ML estimates for materials that may not exist.

Calculations on orthorhombic Zr2NiCsS4 [Cmcm] with ML-r²SCAN yield a ħω_p,min of 0.3 eV.
Calculations on monoclinic Nb5Te8 [P2/m] with ML-r2SCAN+rVV10 yield a ħω_p,min of 1.0 eV.
Calculations on monoclinic InCo6P [C2] with ML-r²SCAN yield a ħω_p,min of 2.9 eV.
With ML-r²SCAN, we obtain for monoclinic Ga3La2C2 [C2/m] a ħω_p,min of 2.9 eV.
Calculations on orthorhombic CoLa3Si2 [Pnma] with ML-r²SCAN yield a ħω_p,min of 0.8 eV.
With ML-r²SCAN, we obtain for La4Zn3Sn [R-3m] a ħω_p,min of 2.5 eV.
With ML-r²SCAN, we obtain for monoclinic MgFe3Sb2Pt18 [Cm] a ħω_p,min of 2.1 eV.
Calculations on TcCo6Pt [P4/mmm] with ML-r²SCAN yield a ħω_p,min of 4.0 eV.
With ML-r²SCAN, we obtain for monoclinic Y2C2Te [C2/m] a ħω_p,min of 1.3 eV.
With ML-r²SCAN, we obtain for orthorhombic IrGd [Pnma] a ħω_p,min of 1.6 eV.
Calculations on monoclinic Fe2Al7La2Ge4C [C2/m] with ML-r²SCAN yield a ħω_p,min of 1.2 eV.
With ML-r2SCAN+rVV10, we obtain for orthorhombic Gd4HoSb5 [Immm] a ħω_p,min of 1.8 eV.